Surrogate-model predictions

We ran ML-predicted r2SCAN+rVV10 on monoclinic NbTe₂(20-1) on a hexagonal NbAu₂(11-20) substrate and found that its work of separation W_sep is 1.47 J m-2.